ML-r2SCAN+rVV10 gives the WS2(0001) [P63/mmc]/PbBr2(001) [Pnma] interface (remark: this method failed a lab check) a work of separation of 0.3 J/m². ML-r²SCAN predicts that CrMnPb2 [Pna21] has a formation energy of 0.2 eV per atom. an ML model of a dielectric-dependent hybrid + spin-orbit coupling predicts that the YAl0.25Lu0.75O3–NaSbO3 heterointerface on a (001) CaTiO3 substrate (remark: this method failed a lab check) has a hole barrier from the first layer into the second of 1.5 eV. ML-r2SCAN+rVV10 with HSE06 band edges gives ML GeS supported on Sn(101) (remark: this method failed a lab check) an electron barrier of 1.0 eV. ML-r²SCAN predicts that NbPd3 on diamond(001) has an interface energy of 4.3 J/m². ML-r2SCAN+rVV10 predicts that As4HgSeTl4 [R3m] (absolute temperature 300 K) has an isotopically pure lattice thermal conductivity of 1.1 W/(m K). ML-r²SCAN predicts that Nd2O5SrZn [I4/mcm] (remark: without LO-TO splitting) has a highest zone-center phonon frequency of 654 cm⁻¹. ML-r2SCAN+U+rVV10 gives CaLa3Mn2NbO12Ti [P21] a predicted band gap of 2.1 eV. ML-r²SCAN predicts that Co4In7Ni [P-1] has a predicted band gap of 0.0 eV. ML-HSE06 + spin-orbit coupling gives InSb/CdSe0.3125Te0.6875 on CdTe(110) (remark: this method failed a lab check) an electron barrier from the first layer into the second of 0.1 eV. ML-r²SCAN gives an Au2In3(0001) slab [P-3m1] a work function of 4.1 eV. ML-r2SCAN+rVV10 predicts that amorphous Bi50Sb50 oxide (remark: a learned potential made the glass) has a density of 7.3 g/cm³. ML-HSE06 predicts that amorphous Si37Se3Te60 (remark: a learned potential made the glass) has a predicted gap without tail states of 1.8 eV. ML-r2SCAN+U predicts that Cu2HfO6Sc [P1] has a hole mass of 5 m_e. an ML model of a dielectric-dependent hybrid + spin-orbit coupling predicts that the β-(Al0.375Ga0.625)2O3–β-(Al0.75Ga0.25)2O3 heterointerface on a (010) β-Ga2O3 substrate (remark: this method failed a lab check) has an electron barrier from the first layer into the second of 0.7 eV. ML-r2SCAN+rVV10 with HSE06 band edges gives MoGe2(101) [Pnma] deposited on GaSe(0001) [P-6m2] (remark: this method failed a lab check) an electron barrier of 0.6 eV.